Q: What does ML-r2SCAN and HSE06 give for EuAsO4 in I41/amd?
A: The static dielectric constant is 9.9.

Q: What does ML-PBEsol+U give for HfVF$_6$ in No. 225?
A: The static dielectric constant is 4.55.

Task: estimate the ML-DFT-r2SCAN result for C3H8AgN5O2 in P2_1, monoclinic.
Answer: static dielectric constant 5.02

Q: What does ML-r2SCAN+rVV10 and HSE06 give for CuCa(OH)3Cl in P21/m?
A: The static dielectric constant is 7.8.